Estimates, from a fitted model

Columns: ML-estimated mean atomic volume [Å³]; ML-estimated formation enthalpy [eV atom⁻¹]; ML-estimated highest optical mode frequency [cm-1]; ML-estimated incompressibility [GPa]; ML-estimated thermal conductivity [W/(m K)]
O<sub>9</sub>Pr<sub>3</sub>SiTa | 13.36 -3.6 968 130 1.3
H<sub>3</sub>NaO<sub>8</sub>SW | 11.75 -1.6 2491 30 1.5
SbH7C5O2Cl4 | 14.70 -0.42 3158 9 1.4
Er<sub>2</sub>O<sub>7</sub>Pd<sub>2</sub>Si | 11.96 -2.7 858 160 3.9
Cs<sub>6</sub>Sb<sub>3</sub>Tl<sub>2</sub> | 45.4 -0.49 148 14 0.44
PrMn5 | 16.48 -0.08 263 75 2.9
Nd<sub>0.9</sub>Sm<sub>0.1</sub>Ge<sub>2</sub>Ni<sub>2</sub> | 16.71 -0.70 255 110 16
GeTeH<sub>9</sub>C<sub>3</sub>OF<sub>5</sub> | 11.44 -0.9 3026 11 1.1